Source of all values: a machine-learned model estimating the named method's output, not calculations or measurements. Some random noise has been added.

For one C atom in an interstitial position at the interface between amorphous Zr0.7La0.3O1.85 and Si(001) (remark: an idealized interface; a learned potential made the glass), the best-site segregation energy (interface minus semiconductor interior) at the ML-predicted r2SCAN level of theory is -0.83 eV.
Density functional theory with ML-predicted r2SCAN puts the energy of segregation (dopant at the optimal interface site minus dopant in the semiconductor) for NbC on SiGe(110) with one Cu atom in an interstitial position at the interface (remark: an idealized interface) at -1.84 eV.
When B at a site normally held by Ge at the interface of ZrSi (FeB type) on Ge(110) (remark: an idealized interface) is treated with ML-predicted r2SCAN, the segregation energy (negative when the best interface site is more stable than a site inside the semiconductor) is -0.21 eV.
The energy of segregation (dopant at the optimal interface site minus dopant in the semiconductor) that ML-predicted r2SCAN assigns to the Pt interstitial at the interface that SiGe(001) forms with YZn (remark: an idealized interface) is about -2.64 eV.
At the ML-predicted r2SCAN level, the minimum segregation energy (interface minus semiconductor interior, at the most favourable site) for interstitial Zr at the plane of contact between Pd2As and Si(001) (remark: an idealized interface) is -2.4 eV.
The table lists the ML-predicted r2SCAN energy of segregation (dopant at the optimal interface site minus dopant in the semiconductor) for Pd at an interstitial site at the interface that Ge(001) forms with HfSi2 (remark: an idealized interface) as -2.46 eV.
Within ML-predicted r2SCAN, the interfacial segregation energy for interstitial O sitting between the amorphous Lu0.8Nb0.2O1.7 film and the Ge(001) surface (remark: an idealized interface; a learned potential made the glass) comes to -1.1 eV.
Entry for Au at an interstitial site where HfC (rock salt) meets SiGe(001) (remark: an idealized interface): ML-predicted r2SCAN energy of segregation (dopant at the optimal interface site minus dopant in the semiconductor) = about -3.62 eV.
In ML-predicted r2SCAN, the segregation energy (best interface site versus semiconductor bulk, negative values favour pile-up) associated with a single N interstitial placed at the VPt2-on-Si(110) interface (remark: an idealized interface) is about -0.79 eV.
Note on Ni at an interstitial site at the interface of SiGe(001) with an overlayer of amorphous Dy0.9Si0.1O1.55 (remark: an idealized interface; a learned potential made the glass): interface segregation energy (referenced to the dopant inside the semiconductor, negative if the best interface site attracts it) with ML-predicted r2SCAN is -0.7 eV.
In the case of an interstitial Ta atom at the YSi (CrB type)/SiGe(001) interface (remark: an idealized interface), the segregation energy (dopant energy at the best interface site minus that inside the semiconductor) from ML-predicted r2SCAN is -2.1 eV.
We consider the Au_i defect at the junction of amorphous Ba0.8La0.2O1.1 and Si(001) (remark: an idealized interface; a learned potential made the glass), for which the ML-predicted r2SCAN best-site segregation energy (interface minus semiconductor interior) is -2.6 eV.
ML-predicted r2SCAN dopant segregation energy (best interface site relative to the semiconductor interior, negative if the interface is preferred) for the As-on-Si substitution at the Si(001) face beneath a layer of amorphous Ta0.6Si0.4O2.3 (remark: an idealized interface; a learned potential made the glass): -0.55 eV.
Applied to one Zr atom in an interstitial position in the interfacial region of ReSi/Si(111) (remark: an idealized interface), ML-predicted r2SCAN gives the interface segregation energy (lowest-energy interface site minus semiconductor bulk site) as -1.6 eV.
With exchange and correlation described by ML-predicted r2SCAN, the segregation energy (dopant energy at the best interface site minus that inside the semiconductor) for the Hf/Si(001) heterointerface hosting a single vanadium interstitial (remark: an idealized interface) is about -2.0 eV.
